# Output of a DFT surrogate for known or invented materials

Calculations on K3B2As3 (space group P21/m) with ML-r²SCAN+rVV10 yield an energy separation between the two lowest conduction bands of 0.09 eV.
Calculations on CsTlSe₂ (space group I4/mcm) with ML-r²SCAN+rVV10 yield an energy separation between the two lowest conduction bands of 1.11 eV.
Calculations on C₈H₂₀I₄N₂In (space group P2₁/c) with ML-r²SCAN+rVV10 yield an energy separation between the two lowest conduction bands of 0.03 eV.
With ML-r²SCAN, we obtain for Ag₂SnTeS₂ (space group Imm2) an energy separation between the two lowest conduction bands of 1.60 eV.
Calculations on Bi2CdO4 (space group P42/mbc) with ML-r²SCAN yield an energy separation between the two lowest conduction bands of 0.06 eV.
Calculations on Rb₃Ga₃As₄ (space group Pnna) with ML-r²SCAN+rVV10 yield an energy separation between the two lowest conduction bands of 0.18 eV.
With ML-r²SCAN+rVV10, we obtain for C14H12O8S4 (space group P-1) an energy separation between the two lowest conduction bands of 0.24 eV.
Calculations on Mg2InSbN4 (space group Pmn21) with ML-r²SCAN yield an energy separation between the two lowest conduction bands of 2.11 eV.